A fitted model's guesses for materials that may not exist (not first-principles results).

[ML-r2SCAN+U] Mg2Co3O8 (space group P63mc): hole density of states mass = 11 m_e
[ML-r2SCAN with HSE06 band edges] PdGa contact on AlN(10-10) (remark: this method failed a lab check): hole barrier = 2.7 eV
[ML-DFT (r2SCAN)] BaSi2O2N2 (space group Pm, no. 6), at a temperature of 300 K: median free path (heat carriers) = 7 nm
[ML-DFT (r2SCAN)] CrP2 (space group C2/m): rms Fermi velocity = 3.3 ×10⁵ m/s
[ML-r2SCAN+rVV10] rhombohedral InGaZnO4(11-20) grown on cubic CaSe(100), lattice match 2: interface dipole = 0.3 eV
[ML-DFT (r2SCAN)] CaYAuSi3 (space group Fmmm, no. 69): interband ε2 (5 eV) = 7.9
[ML-DFT (r2SCAN)] Sc6ZnSn2 (space group P-62m, no. 189): reflectance (650 nm) = 50 %
[ML-DFT (r2SCAN)] PbMgHgF6 (space group P-31c): electron mass (along c) = 0.9 m_e